Estimates for ideal, clean interfaces

## RbN₃(112)/NaBr(100) interface
surrogate r2SCAN+rVV10 results
work of separation: 0.3 J/m²

## PdTe(101̄0)/NaBr(100) interface
surrogate r2SCAN+rVV10 results
remark: this method failed a lab check: work of separation
work of separation: 0.2 J/m²

## TiB(101)/YIr₂(100) interface
surrogate r2SCAN+rVV10 results
work of separation: 4.1 J/m²

## Pt(100)/SrAgP(101̄2) interface
surrogate r2SCAN+rVV10 results
remark: this method failed a lab check: work of separation
work of separation: 3 J/m²

## LuTaO₄(010)/trigonal La₂O₃(0001) interface
surrogate r2SCAN+rVV10 results
work of separation: 1.3 J/m²

## TaNi₃(010)/PaIr₃(110) interface
surrogate r2SCAN+rVV10 results
work of separation: 5.1 J/m²

## Tl(0001) on Mo-ended Mo3Si(001) (A15 structure)
surrogate r2SCAN+rVV10 results
remark: this method has passed no lab check, and failed one on pairs that react
work of separation: 1.9 J/m²

## IrSi(011)/Mg₂PN₃(100) interface
surrogate r2SCAN+rVV10 results
remark: this method failed a lab check: work of separation
work of separation: 1.9 J/m²

## SrRuO₃(010)/SrPd₅(101̄0) interface
surrogate r2SCAN+rVV10 results
work of separation: 2.1 J/m²

## Cu(111)–NaCl(110) interface
surrogate r2SCAN+rVV10 results
remark: this method failed a lab check: a work of adhesion's change between two substrates
work of separation: 0.6 J/m²

## LaCd(110)/MnIr(110) interface
surrogate r2SCAN+rVV10 results
work of separation: 3.1 J/m²

## R-3m KErTe2(0001) on P-3m1 AgScSe2(10-10)
surrogate r2SCAN+rVV10 results
work of separation: 0.3 J/m²

## P63/mcm Sc5Si3(0001) on I4/mmm Gd2BiO2(101)
surrogate r2SCAN+rVV10 results
work of separation: 2.3 J/m²

## KAgO(101)/RuAl₂(111) interface
surrogate r2SCAN+rVV10 results
work of separation: 1.4 J/m²

## CrO₂(100)/KBr(100) interface
surrogate r2SCAN+rVV10 results
remark: this method failed a lab check: work of separation
work of separation: 0.5 J/m²

## Pb(001)–Li₂CO₃(001) interface
surrogate r2SCAN+rVV10 results
remark: this method failed a lab check: a work of adhesion's change between two substrates
work of separation: 0.3 J/m²

## I4/mcm CuAl2(101) on P-6m2 NbN(10-12)
surrogate r2SCAN+rVV10 results
work of separation: 3.3 J/m²

## R-3m KDyS2(10-14) on Fm-3m GeTe(100)
surrogate r2SCAN+rVV10 results
work of separation: 0.7 J/m²

## Sc(0001) on O-ended PtCoO2(0001) (delafossite structure)
surrogate r2SCAN+rVV10 results
remark: this method has passed no lab check, and failed one on pairs that react
work of separation: 6.4 J/m²

## WB(001)/CaCd₂P₂(0001) interface
surrogate r2SCAN+rVV10 results
remark: this method failed a lab check: work of separation
work of separation: 1.2 J/m²

## CaCO₃(101̄4)/Mg₂Sn(111) interface
surrogate r2SCAN+rVV10 results
work of separation: 0.9 J/m²

## Ba₅Nb₄O₁₅(0001)/ilmenite-type CaSnO₃(0001) interface
surrogate r2SCAN+rVV10 results
work of separation: 1.9 J/m²

## Ag₂F(101̄0)/Nb₄N₅(100) interface
surrogate r2SCAN+rVV10 results
work of separation: 2.5 J/m²

## Re(0001)/ZrTe₅(010) interface
surrogate r2SCAN+rVV10 results
work of separation: 1.1 J/m²